Throughout this document, values are a machine-learned model's estimates of what the named functional would produce, not calculations or measurements. Some random noise has been added.

We consider N at a site normally held by Ge at the plane of contact between Y and Ge(001) (remark: an idealized interface), for which the ML-r2SCAN bulk-to-interface transfer energy (dopant energy at the best interface site minus that in the semiconductor) is about -4.3 eV.
System: the Pb/Si(110) heterointerface hosting the Cu interstitial (remark: an idealized interface); functional: ML-r2SCAN; solute segregation energy (energy with the dopant at its preferred interface site less that with it in the semiconductor): -1.1 eV.
Within ML-HSE06, the defect-pair binding energy (all species neutral, positive for attraction) for a vacancy left by a missing F atom and Sb at a site normally held by Ca side by side in fluorite CaF2 comes to 0.0 eV.
The entry for the first-neighbour pair formed by an interstitial Al atom and Te substituting for O in θ-Al2O3 records the ML-HSE06 pair dissociation energy (energy needed to split the neutral pair into isolated neutral defects) as -1.5 eV.
